- orthorhombic CdLi<sub>6</sub>Mg<sub>2</sub>Se<sub>6</sub> in Fmmm, No. 69, Se self-interstitial: ML-r2SCAN with HSE06 band edges (remark: further charges may be stable) transition level above valence band (+1/0) 0.50 eV
- I41/amd BaCu2O2(001) on I-42d ZnSnAs2(100): ML-r2SCAN+rVV10 with HSE06 band edges valence offset (film less substrate) -0.90 eV
- tetragonal Al<sub>2</sub>GeN<sub>4</sub>Zn in I-42m, No. 121, Mg substitutional on Al: ML-r2SCAN with HSE06 band edges (remark: further charges may be stable) transition level above valence band (0/-1) 0.79 eV
- CeZrV2O6 in R3: ML-r2SCAN+U electron effective mass 22.2 electron masses
- amorphous Ge35Se23Al42: ML-DFT-r2SCAN (remark: a learned potential made the glass) static dielectric constant 14.8
- β-AlGaO<sub>3</sub>–β-Al<sub>0.75</sub>In<sub>0.25</sub>GaO<sub>3</sub> heterointerface, coherently strained to (−201)-oriented β-Al<sub>0.75</sub>Ga<sub>1.25</sub>O<sub>3</sub>: an ML model of a dielectric-dependent hybrid with spin–orbit coupling (remark: this method failed a lab check) electron barrier from the first layer into the second -0.37 eV
- triclinic Ba<sub>3</sub>Ge<sub>6</sub>Ir<sub>10</sub>PtRhTi in P1, No. 1: ML-DFT-r2SCAN estimated band gap 0.00 eV
- Zn(10-10)–monolayer TiS<sub>3</sub> interface: ML-r2SCAN+rVV10 with HSE06 band edges (remark: this method failed a lab check) electron barrier 0.21 eV